{"formula": "MgMn2V3O10", "sg": "Pc", "xc": "ML-r2SCAN+U", "formation enthalpy [eV/atom]": -2.42}
{"formula": "Ta₂O₃F₃", "sg": "Pm-3m, cubic", "xc": "ML-r²SCAN", "rigidity modulus [GPa]": 84}
{"formula": "Fe₅Si₃Ni₆Pt₃", "sg": "Pmm2, orthorhombic", "case": "(1 1 2) surface", "xc": "ML-r²SCAN", "work function [eV]": 4.85}
{"formula": "Y₈Sb₃Te₄S", "sg": "I-43d, cubic", "case": "(3 2 1) surface", "xc": "ML-r2SCAN+rVV10", "work function [eV]": 3.29}
{"formula": "Mo", "sg": "Im-3m", "case": "dilute Rb solute", "xc": "ML-r²SCAN", "dissolution energy from the elemental solute [eV]": 6.49}
{"formula": "HfW2 on GaN(000-1)", "xc": "ML-r2SCAN with HSE06 band edges", "remark": "this method failed a lab check", "barrier height ΦBn [eV]": 0.52}
{"formula": "Ca6PbO8", "sg": "Fm-3m", "case": "neutral Pb vacancy, Pb-rich", "xc": "ML-r²SCAN", "energy of formation [eV]": 7.96}
{"formula": "Mg3N2", "sg": "Ia-3", "case": "S on N's site", "xc": "ML-DD-RSH-CAM", "remark": "further charges may be stable", "(+/0) thermodynamic transition level above the valence band edge [eV]": 3.27}
{"formula": "a-SiCaOxNy (Si:Ca = 52:48, O:N = 92:8)", "xc": "ML-r²SCAN", "remark": "a learned potential made the glass", "per-atom formation energy [eV/atom]": -3.01}
{"formula": "Sm₂MgGe₂", "sg": "P4/mbm, tetragonal", "xc": "ML-r²SCAN", "r2SCAN plasma frequency [eV]": 2.56}
{"formula": "Gd₂As₄O₉", "sg": "P-1, triclinic", "case": "oxygen vacancy", "xc": "ML-HSE06", "remark": "further charges may be stable", "(0/-) thermodynamic transition level above the valence band edge [eV]": 3.61}
{"formula": "YZn₅", "sg": "P6/mmm, hexagonal", "case": "(21-31) surface", "xc": "ML-r²SCAN", "surface formation energy [J/m2]": 1.35}
{"formula": "CaRhSi", "sg": "P2₁/c, monoclinic", "xc": "ML-r²SCAN", "unscreened plasma frequency [eV]": 2.32}
{"formula": "ML BiOI on a Hf (0001) electrode", "xc": "ML-r2SCAN+rVV10", "Wad (unrelaxed) [J/m2]": 1.00}
{"formula": "interface between W (110) and TiB (210)", "xc": "ML-r2SCAN+rVV10", "remark": "this method failed a lab check", "work of separation [J/m2]": 5.08}
{"formula": "MgAl₂SnO₆", "sg": "P1, triclinic", "case": "(1 0 1) surface, from the bulk band edges", "xc": "ML-r²SCAN", "ionization potential (IP) [eV]": 7.22}